Machine-learning estimates, not calculations

ML-estimated HSE gives Ti on C's site next to interstitial Co in C [Fd-3m] a pair binding energy for Ti_C⁰ + Co_i⁺ ⇌ (Ti_C–Co_i)⁺ (isolated defects minus complex) of 0.67 eV. ML-r²SCAN predicts that interstitial Ni diffusion in cubic indium monophosphide (InP) [F-43m] (zinc-blende, doubly positive) has a migration barrier of 0.97 eV. estimated HSE predicts that the As_C-Ti_Si associate in 4H-carborundum has a pair binding energy for Fermi level at the valence band maximum (isolated defects minus complex) of 0.46 eV. surrogate HSE predicts that Zr on Zn's site next to a vacancy of Se in zinc-blende ZnSe [F-43m] (remark: shallow levels aren't counted) has a transition level ε(4+/2+) measured down from the CBM of 2.06 eV. ML-estimated HSE gives the La_Zr-Si_Zr associate in monoclinic ordered Hf0.5Zr0.5O2 [Pc] (ordered alloy) (remark: shallow levels aren't counted) a transition level ε(0/-) measured from the VBM of 1.1 eV. ML-HSE predicts that the K_Si-Li_Si associate in sinoite (disilicon dinitride oxide) has a pair binding energy for K_Si²⁻ + Li_Si³⁻ ⇌ (K_Si–Li_Si)⁵⁻ (isolated defects minus complex) of -1.3 eV. ML-predicted HSE gives the In_Ga-Nb_Ga associate in beta-gallium sesquioxide (remark: shallow levels aren't counted) a transition level ε(2+/+) measured from the VBM of 2.79 eV. ML-estimated HSE gives the Ba_Al-Ga_Al associate in wurtzite aluminium nitride (remark: shallow levels aren't counted) a transition level ε(+/0) measured from the VBM of 1.04 eV. ML-HSE predicts that N on S's site next to P on Mo's site in 2H-MoS2 [P63/mmc] has a pair binding energy for N_S⁻ + P_Mo⁰ ⇌ (N_S–P_Mo)⁻ (isolated defects minus complex) of 0.15 eV. ML-predicted HSE predicts that the P_Zn-Ta_Zn associate in B4 zinc monoxide has a pair binding energy for P_Zn⁺ + Ta_Zn³⁺ ⇌ (P_Zn–Ta_Zn)⁴⁺ (isolated defects minus complex) of -1.03 eV. ML-estimated HSE gives the Ba_In-F_O associate in bixbyite diindium trioxide a pair binding energy for Fermi level at the conduction band minimum (isolated defects minus complex) of 0.83 eV. ML-estimated HSE predicts that C on Si's site next to Ga on O's site in HfSiO4 [I41/amd] has a pair binding energy for C_Si⁰ + Ga_O⁺ ⇌ (C_Si–Ga_O)⁺ (isolated defects minus complex) of 3.18 eV. estimated r²SCAN predicts that N migration by the interstitial mechanism in SnO2 [P42/mnm] (rutile, charge -1) has a migration barrier of 1.62 eV. ML-estimated HSE gives the Hf_Si-O_i associate in zinc-blende Si0.5Ge0.5 (ordered alloy) a pair binding energy for Fermi level at the conduction band minimum (isolated defects minus complex) of 0.41 eV. estimated HSE gives the Mg_Al-Li_i associate in rhombohedral lanthanum aluminium oxide [R-3c] a pair binding energy for Fermi level at the conduction band minimum (isolated defects minus complex) of 0.27 eV. ML-HSE gives vacancy-assisted diffusion of substitutional Ag on B sites in cubic boron monoarsenide (BAs) [F-43m] (zinc-blende, singly positive) a migration barrier of 3.36 eV. surrogate HSE predicts that the Re_Hf-V_Hf associate in o-hafnium(IV) oxide [Pca21] has a pair binding energy for neutral defects (isolated defects minus complex) of 4.44 eV. ML-estimated HSE gives O on As's site next to interstitial Na in zinc-blende GaAs [F-43m] a pair binding energy for Fermi level at the conduction band minimum (isolated defects minus complex) of 0.86 eV. ML-estimated HSE predicts that the Y_Zr-V_Zr associate in monoclinic zirconium(IV) oxide has a pair binding energy for Y_Zr⁻ + V_Zr⁴⁻ ⇌ (Y_Zr–V_Zr)⁵⁻ (isolated defects minus complex) of -0.5 eV. surrogate HSE gives P on N's site next to interstitial Mn in wurtzite GaN [P63mc] (remark: shallow levels aren't counted) a transition level ε(+/0) measured from the VBM of 2.48 eV. surrogate HSE predicts that interstitial F next to interstitial O in alpha-quartz SiO2 [P3221] has a pair binding energy for F_i⁰ + O_i⁰ ⇌ (F_i–O_i)⁰ (isolated defects minus complex) of 1.91 eV. ML-HSE gives the Be_Ge-Cd_Ge associate in argutite (germanium(IV) oxide) a pair binding energy for Be_Ge⁺ + Cd_Ge⁰ ⇌ (Be_Ge–Cd_Ge)⁺ (isolated defects minus complex) of 1.27 eV. ML-estimated HSE predicts that P on Mg's site next to Y on Mg's site in MgO [Fm-3m] has a pair binding energy for Fermi level in the middle of the gap (isolated defects minus complex) of 0.01 eV. surrogate HSE gives the Sc_Si-H_i associate in β-trisilicon tetranitride [P63/m] (remark: shallow levels aren't counted) a transition level ε(0/2-) measured from the VBM of 4.03 eV. ML-estimated HSE gives the Sb_Ge-Cu_i associate in germanium-I a pair binding energy for neutral defects (isolated defects minus complex) of -0.11 eV. ML-predicted HSE predicts that the Li_La-Sr_La associate in hexagonal lanthanum sesquioxide (remark: shallow levels aren't counted) has a transition level ε(-/3-) measured from the VBM of 1.52 eV. ML-predicted HSE predicts that the Mn_Al-Mn_i associate in theta-aluminum(III) oxide has a pair binding energy for Mn_Al⁰ + Mn_i²⁺ ⇌ (Mn_Al–Mn_i)²⁺ (isolated defects minus complex) of 0.93 eV. ML-estimated HSE predicts that the Zr_B-Cu_i associate in h-boron nitride has a pair binding energy for Zr_B⁻ + Cu_i⁻ ⇌ (Zr_B–Cu_i)²⁻ (isolated defects minus complex) of 0.97 eV. ML-estimated r²SCAN gives Cr migration by the interstitial mechanism in WSe2 [P63/mmc] (bulk 2H, charge +1) a migration barrier of 1 eV. ML-estimated HSE predicts that the C_Si-Mn_i associate in diamond cubic elemental silicon [Fd-3m] has a pair binding energy for neutral defects (isolated defects minus complex) of 0.19 eV. ML-HSE predicts that Zr on In's site next to interstitial N in InGaZnO4 [P2/m] (an ordered alloy) has a pair binding energy for Zr_In⁺ + N_i⁺ ⇌ (Zr_In–N_i)²⁺ (isolated defects minus complex) of -0.08 eV.